Machine-learning estimates, not calculations

When the complex formed by the fluorine interstitial and a lutetium substitutional on gallium in beta-Ga2O3 (#12) is calculated with ML-estimated HSE06 hybrid DFT, the binding energy Eb for (Lu_Ga-F_i)^{×} formed from Lu_Ga^{×} + F_i^{×} (> 0 is attractive) is 0.59 eV.
We ran estimated HSE06 hybrid DFT on Re on Zr's site next to interstitial Be in monoclinic ZrO2 (P21/c) and found that its binding energy Eb for (Re_Zr-Be_i)′′ formed from Re_Zr′′ + Be_i^{×} (> 0 is attractive) is 0.97 eV.
We ran ML-HSE06 hybrid DFT on Fe on Sn's site next to Mo on Sn's site in rutile SnO2 (P42/mnm) and found that its binding energy Eb for Fermi energy at the conduction band edge (> 0 is attractive) is 0.15 eV.
When the complex formed by the nitrogen interstitial and a manganese substitutional on hafnium in monoclinic HfO2 (#14) is calculated with estimated HSE06 hybrid DFT, the binding energy Eb for Fermi level at the host's own trapped hole's level (> 0 is attractive) is -0.31 eV.
When the complex formed by a sodium substitutional on zinc and an aluminum substitutional on zinc in sphalerite ZnTe is calculated with estimated HSE06 hybrid DFT, the binding energy Eb for neutral pair from neutral constituents (> 0 is attractive) is 2.63 eV.
We ran estimated HSE06 hybrid DFT on the complex formed by the vanadium interstitial and the chromium interstitial in θ-Al2O3 and found that its binding energy Eb for (Cr_i-vanadium_i)^{•} formed from Cr_i^{×} + vanadium_i^{•} (> 0 is attractive) is 1.13 eV.
We ran ML-predicted HSE06 hybrid DFT on the complex formed by the lithium interstitial and an iron substitutional on tin in romarchite (SnO) and found that its binding energy Eb for neutral pair from neutral constituents (> 0 is attractive) is 0.17 eV.
We ran estimated HSE06 hybrid DFT on Mg on Zn's site next to interstitial N in zinc-blende ZnSe (F-43m) and found that its binding energy Eb for (Mg_Zn-N_i)^{×} formed from Mg_Zn^{×} + N_i^{×} (> 0 is attractive) is 0.33 eV.
We ran surrogate HSE06 hybrid DFT on the complex formed by a tin substitutional on germanium and a sulfur substitutional on silicon in zinc-blende Si0.5Ge0.5 (ordered alloy structure) and found that its binding energy Eb for Fermi energy at the conduction band edge (> 0 is attractive) is 0.32 eV.
When the complex formed by the fluorine interstitial and a zirconium substitutional on tungsten in 2H-WSe2 (#194) is calculated with ML-estimated HSE06 hybrid DFT, the binding energy Eb for (Zr_W-F_i)′′ formed from Zr_W′ + F_i′ (> 0 is attractive) is -0.05 eV.
When interstitial Ni next to interstitial O in hexagonal La2O3 (P-3m1) is calculated with estimated HSE06 hybrid DFT, the binding energy Eb for (Ni_i-O_i)′′ formed from Ni_i^{×} + O_i′′ (> 0 is attractive) is 0.55 eV.
When interstitial Ni next to interstitial Ni in tetragonal SrTiO3 (I4/mcm) is calculated with surrogate HSE06 hybrid DFT, the binding energy Eb for (Ni_i-Ni_i)^{×} formed from Ni_i^{×} + Ni_i^{×} (> 0 is attractive) is 0.21 eV.